Compound, Symmetry, System, Method, Result
Na2PtF6 (sodium hexafluoroplatinate), R-3, (0001) slab, ML-r²SCAN+D4, ionization energy 7.59 eV
BaLa3LuSi3O13(0001) slab, P63, -, ML-DFT-r2SCAN, surface energy γ 1.14 J/m²